Rough figures, taken from calculations and perturbed at random

m-HfO2, S at an O site beside N in place of one O atom by approximate HSE06 (remark: a level of N_O–S_O may be missing) → CBM-referenced depth of ε(+1/-1) 2.88 eV